Learned estimates of DFT results:

Ba2GdO6W in I4/mmm | ML-DFT-HSE06 | estimated electronic band gap: 0.96 eV
MgS3Sr2 in Pnma | ML-DFT-HSE06 | optical permittivity ε_opt: 4.34